Every entry in this file is a machine-learned estimate of what the listed functional would return, not a calculated or measured result. Some random noise has been added.

In the surrogate HSE06 description of the 1NN complex of a single Be atom replacing Si with a single Ag interstitial in silicon, the neutral binding energy (referenced to the two isolated neutral defects, positive if pairing is favoured) is about 1.8 eV.
In the surrogate r2SCAN description of Sn(100) on RuSi(110) (caesium chloride structure) with O at an areal density of 9.8 nm^-2 between them (remark: not checked against measurements), the relaxed adhesion energy (work per area to split the interface, minimized over which surface keeps the impurity) is 0.2 J/m².
For the Bi_Si substitutional defect in the interfacial region of V/Si(110) (remark: an idealized interface), we find the surrogate r2SCAN segregation energy per atom (most stable interface position minus a position inside the semiconductor) to be -0.87 eV.
The segregation energy (dopant energy at the best interface site minus that inside the semiconductor) obtained with surrogate r2SCAN for Se on a host lattice site at the interface between ScRh3 and Si(110) (remark: an idealized interface) is about -2.9 eV.
Q: What is the surrogate HSE06 pair binding energy (neutral charge states, negative if unbound) for a complex of Si at a site normally held by O and substitutional Mg on the Ga site at nearest-neighbour separation in InGaZnO4 (P2/m)? A: 2.8 eV.
The surrogate r2SCAN result for the interfacial work of separation (both surfaces relaxed, impurity retained by the one that binds it more strongly) of a film of TiN(001) on HfO2(111) (baddeleyite structure) with H at an areal density of 2.1 nm^-2 at the interface (remark: not checked against measurements) is about 0.26 J/m².
Based on surrogate r2SCAN, the bulk-to-interface transfer energy (dopant energy at the best interface site minus that in the semiconductor) for As on a host lattice site placed at the Cu-on-Si(001) interface (remark: an idealized interface) is estimated at about -0.7 eV.
For a system consisting of P at a site normally held by Al as a nearest neighbour of the Ru_Al substitutional defect in α-Al2O3, the surrogate HSE06 binding energy (separated minus paired, all defects neutral) is 1.7 eV.
The binding energy (separated minus paired, all defects neutral) that surrogate HSE06 assigns to a complex of the Hf_i defect and a single Re atom replacing Ge at nearest-neighbour separation in SiGe, ordered as zinc blende (the real alloy is random) is about 2.30 eV.
The surrogate HSE06 value of the pair binding strength (energy by which the neutral pair lies below its separate neutral constituents) for a defect pair in wurtzite AlN with one Ba atom in place of a host Al atom next to the O interstitial is 1.18 eV.
